Machine-learning estimates for real and hypothetical materials (not calculations)

Crystal & Theory & Band offset VBM(film) − VBM(substrate) [eV] \\
\hline
LiF(100)/GaP(110) & ML-r2SCAN+rVV10 with HSE06 band edges & -5.03 \\